- Ga7Na8YTe8S8 (P1, No. 1): ML-HSEsol estimated electronic band gap 2.8 eV
- Ni2SrNSi (I4mm, No. 107): ML-HSE06 hybrid DFT estimated electronic band gap 0.0 eV
- BaCoV2O8 (P-3): ML-HSE06 hybrid DFT estimated electronic band gap 2.9 eV
- Tb2SeS2 (Immm, No. 71): ML-HSE06 hybrid DFT (remark: 4f levels left out) estimated electronic band gap 2.8 eV
- NaBa2LaTi4O12 (I4/mmm): ML-HSE06 hybrid DFT estimated electronic band gap 3.3 eV
- W2VSe2S4 (P3m1, No. 156): ML-HSE06 hybrid DFT estimated electronic band gap 0.4 eV
- LiAsF6 (R-3, No. 148): ML-HSE06 hybrid DFT estimated electronic band gap 8.5 eV
- Y4SeO5 (C2/m): ML-HSE06 hybrid DFT estimated electronic band gap 2.9 eV
- NbOI3 (C2): ML-GW (G₀W₀@r2SCAN) estimated electronic band gap 2.1 eV
- NbNiSr2O6 (I4/m, No. 87): ML-HSE06 hybrid DFT estimated electronic band gap 1.3 eV
- LiTeI (R-3): ML-HSE06 hybrid DFT estimated electronic band gap 1.9 eV
- Cu3Eu2Sb2P (Cm, No. 8): ML-HSE06 hybrid DFT estimated electronic band gap 0.0 eV
- Cu2MgGeO4 (Pc): ML-HSE06 hybrid DFT estimated electronic band gap 1.5 eV
- AuSrN3 (P21/c, No. 14): ML-HSE06 hybrid DFT estimated electronic band gap 1.9 eV
- Ba3CeGaPb3S9 (P1): ML-DD-r2SCANH with spin-orbit coupling estimated electronic band gap 2.3 eV
- ordered Ge0.125Sn0.875C (P63mc, No. 186): ML-HSE06+D3 estimated electronic band gap 1.5 eV